ML estimates for possibly hypothetical materials (not calculations)

We ran ML-HSE06 + spin-orbit coupling on AlAs0.4375Sb0.5625/Zn0.6875Cd0.3125S on Ge(110) (remark: this method failed a lab check) and found that its hole barrier from the first layer into the second layer is 1.95 eV.

When the interface of In₀.₀₆₂₅Ga₀.₉₃₇₅As₀.₀₆₂₅Sb₀.₉₃₇₅ with MgTe₀.₃₇₅Se₀.₆₂₅ on GaSb(110) is calculated with ML-HSE06 + spin-orbit coupling (remark: this method failed a lab check), the hole barrier from the first layer into the second layer is 1.87 eV.

When the interface of In₀.₃₇₅Ga₀.₆₂₅As₀.₉₃₇₅Sb₀.₀₆₂₅ with In₀.₅Ga₀.₅As₀.₈₇₅P₀.₁₂₅ on GaAs(001) is calculated with ML-HSE06 + spin-orbit coupling (remark: this method failed a lab check), the hole barrier from the first layer into the second layer is 0.16 eV.

When the interface of indium phosphide with In₀.₁₈₇₅Al₀.₈₁₂₅As₀.₆₂₅Sb₀.₃₇₅ on GaAs(001) is calculated with ML-HSE06 + spin-orbit coupling (remark: this method failed a lab check), the hole barrier from the first layer into the second layer is -0.60 eV.